* SrTeO4 (Pnma), at 300 K: ML-r2SCAN isotopically pure lattice thermal conductivity 1.4 W/(m K)
* PdSe<sub>2</sub> monolayer contacted by Ni(100): ML-r2SCAN+rVV10 unrelaxed work of separation 3.4 J/m²
* Cr<sub>5</sub>GeS<sub>8</sub> (#8): ML-HSE06 estimated band gap 0.4 eV
* AlYSrS<sub>4</sub> (#11): ML-r2SCAN+rVV10 mean lattice thermal conductivity with one isotope of each element at 300 K by the Boltzmann equation in r2SCAN 1.7 W/(m K)
* MgNiGeO3 (P-3m1): ML-r2SCAN estimated band gap 1.1 eV
* Pd9PtIr2 (Ama2): ML-r2SCAN estimated band gap 0.0 eV
* a-(SiO<sub>2</sub>)<sub>0.602</sub>(Al<sub>2</sub>O<sub>3</sub>)<sub>0.136</sub>(SnO<sub>2</sub>)<sub>0.261</sub>: ML-r2SCAN (remark: a learned potential made the glass) static dielectric constant 6.5
* Ba(110) coating on NaTaO<sub>3</sub>(010): ML-r2SCAN+rVV10 with HSE06 band edges electron barrier -0.1 eV
* a-LaAlZrOx (La:Al:Zr = 53:43:4): ML-r2SCAN with HSE06's shift (remark: a learned potential made the glass; this method failed a lab check) estimated Tauc gap 5.5 eV
* a-(Ga<sub>2</sub>O<sub>3</sub>)<sub>0.732</sub>(SnO<sub>2</sub>)<sub>0.214</sub>(Al<sub>2</sub>O<sub>3</sub>)<sub>0.054</sub>: ML-r2SCAN+rVV10 (remark: a learned potential made the glass) density 5.4 g/cm³
* a-(ZrO<sub>2</sub>)<sub>0.448</sub>(TiO<sub>2</sub>)<sub>0.402</sub>(La<sub>2</sub>O<sub>3</sub>)<sub>0.149</sub>: ML-r2SCAN+rVV10 (remark: a learned potential made the glass) Young's modulus 112 GPa
* cubic Li<sub>3</sub>Sb(110)/monoclinic Ba<sub>2</sub>ZnO<sub>3</sub>(001) stack, coincidence cell 3: ML-r2SCAN+rVV10 (remark: this method failed a lab check) work of separation 1.1 J/m²
* junction between SiGe (Ge content 3.125%) and SiGe (Ge content 75%) on a (001) Si substrate: ML-HSE06 + SOC (remark: this method failed a lab check) electron barrier from the first layer into the second 0.3 eV
* Fe(110) on LiTaO3(10−10) (lithium niobate structure): ML-r2SCAN+rVV10 with HSE06 band edges electron barrier 1.1 eV
* Au<sub>5</sub>Cu<sub>2</sub>Co<sub>4</sub>Zn<sub>4</sub>Zr<sub>4</sub> (#6): ML-r2SCAN plasma frequency 2.4 eV
* SiO<sub>2</sub>–largely disordered Mg<sub>3</sub>Ir interface: ML-r2SCAN (remark: a learned potential made the glass) unrelaxed work of separation 2.0 J/m²